Machine-learning estimates for known or invented materials.

Crystal	Space group	Theory	Poisson ratio
H3O9P3Sb2	P-1	ML-DFT-r2SCAN	0.215
LiN4Ni3Y2	P-4m2	ML-DFT-r2SCAN	0.292
As4SrZr	Pm	ML-r2SCAN+rVV10	0.251
Ba2Fe4P3S	Amm2	ML-DFT-r2SCAN	0.227